Values estimated by a neural network (not calculations).

We ran ML-DFT-HSE06 on TiV2O4 (space group P-3m1) and found that its estimated least direct gap is 2.09 eV. When BeZnCdN2 (space group P31c) is calculated with ML-r2SCAN+rVV10, the estimated least direct gap is 0.63 eV. We ran ML-DFT-HSE06 on Na2NiBr2Cl2 (space group Cmmm) and found that its estimated least direct gap is 3.74 eV. When Sn2SeS3 (space group P-3m1) is calculated with ML-r2SCAN+rVV10, the estimated least direct gap is 1.47 eV. When CaAl2O4 (calcium monoaluminate) (space group C2) is calculated with ML-optB86b-vdW, the estimated least direct gap is 4.30 eV. We ran ML-DFT-r2SCAN on Cu2WO5 (space group P4/nmm) and found that its estimated least direct gap is 0.99 eV. We ran ML-DFT-r2SCAN on Li3NiO6 (space group Cmmm) and found that its estimated least direct gap is 0.56 eV. We ran ML-GW (G₀W₀@r2SCAN) on MgV4O8 (space group C2/m) and found that its estimated least direct gap is 1.07 eV. We ran ML-r2SCAN+rVV10 on Li3La2Mg6BiP6 (space group C2/m) and found that its estimated least direct gap is 1.09 eV. We ran ML-DFT-r2SCAN on Cu2AsPO7 (space group Cm) and found that its estimated least direct gap is 1.49 eV. We ran ML-r2SCAN+rVV10 on C4H14N12O2 (space group P21/c) and found that its estimated least direct gap is 3.21 eV. We ran ML-DFT-HSE06 on Ag2Pb2Se3 (space group C2/m) and found that its estimated least direct gap is 1.29 eV.